Approximate values from a learned model for materials that may not exist:

According to an ML model of a dielectric-dependent hybrid + spin-orbit coupling, Ba0.5Pb0.5TiO3/KTa0.5Nb0.5O3 on SrTiO3(001) (remark: this method failed a lab check) has a valence band offset ΔE_v (positive if lower in KTa₀.₅Nb₀.₅O₃) of 1.1 eV.

At the ML model of a dielectric-dependent hybrid + spin-orbit coupling level, β-Al0.5In0.25Ga1.25O3/β-Sc2O3 on β-Ga2O3(−201) (remark: this method failed a lab check) shows a valence band offset ΔE_v (positive if lower in β-Sc₂O₃) of 0.1 eV.

At the ML model of a dielectric-dependent hybrid + spin-orbit coupling level, the BiYO₃/LaSc₀.₇₅Y₀.₂₅O₃ interface, pseudomorphic on GdScO₃(001) (remark: this method failed a lab check) shows a valence band offset ΔE_v (positive if lower in LaSc₀.₇₅Y₀.₂₅O₃) of 1.0 eV.

At the ML model of a dielectric-dependent hybrid + spin-orbit coupling level, Y0.5Bi0.5Sc0.75Lu0.25O3/K0.5Na0.5NbO3 on SrTiO3(001) (remark: this method failed a lab check) shows a valence band offset ΔE_v (positive if lower in K₀.₅Na₀.₅NbO₃) of 1.1 eV.

According to an ML model of a dielectric-dependent hybrid + spin-orbit coupling, La0.5Bi0.5Sc0.75In0.25O3/BaSnO3 on LaScO3(001) (remark: this method failed a lab check) has a valence band offset ΔE_v (positive if lower in BaSnO₃) of 1.4 eV.

At the ML model of a dielectric-dependent hybrid + spin-orbit coupling level, Sr0.5Ca0.5HfO3/PbSnO3 on BaZr0.5Sn0.5O3(001) (remark: this method failed a lab check) shows a valence band offset ΔE_v (positive if lower in PbSnO₃) of -0.9 eV.

At the ML model of a dielectric-dependent hybrid + spin-orbit coupling level, the β-Al₀.₇₅In₀.₅Ga₀.₇₅O₃/β-Al₀.₇₅In₀.₂₅GaO₃ interface, pseudomorphic on β-Al₀.₇₅Ga₁.₂₅O₃(001) (remark: this method failed a lab check) shows a valence band offset ΔE_v (positive if lower in β-Al₀.₇₅In₀.₂₅GaO₃) of 0.2 eV.

At the ML model of a dielectric-dependent hybrid + spin-orbit coupling level, PbZrO3/SrSn0.25Ti0.75O3 on KNbO3(001) (remark: this method failed a lab check) shows a valence band offset ΔE_v (positive if lower in SrSn₀.₂₅Ti₀.₇₅O₃) of 0.8 eV.

At the ML model of a dielectric-dependent hybrid + spin-orbit coupling level, the β-(In₀.₂₅Ga₀.₇₅)₂O₃/β-Al₀.₅In₀.₅GaO₃ interface, pseudomorphic on β-Ga₂O₃(010) (remark: this method failed a lab check) shows a valence band offset ΔE_v (positive if lower in β-Al₀.₅In₀.₅GaO₃) of -0.2 eV.

According to an ML model of a dielectric-dependent hybrid + spin-orbit coupling, the SrZr₀.₇₅Ge₀.₂₅O₃/LaAlO₃ interface, pseudomorphic on Ba₀.₅Pb₀.₅TiO₃(001) (remark: this method failed a lab check) has a valence band offset ΔE_v (positive if lower in LaAlO₃) of -0.5 eV.

At the ML model of a dielectric-dependent hybrid + spin-orbit coupling level, the β-(In₀.₁₂₅Ga₀.₈₇₅)₂O₃/β-AlIn₀.₅Ga₀.₅O₃ interface, pseudomorphic on β-Al₁.₂₅In₀.₂₅Ga₀.₅O₃(010) (remark: this method failed a lab check) shows a valence band offset ΔE_v (positive if lower in β-AlIn₀.₅Ga₀.₅O₃) of 0.0 eV.

At the ML model of a dielectric-dependent hybrid + spin-orbit coupling level, the AgTa₀.₅Nb₀.₅O₃/SrZrO₃ interface, pseudomorphic on LSAT(001) (remark: this method failed a lab check) shows a valence band offset ΔE_v (positive if lower in SrZrO₃) of 1.2 eV.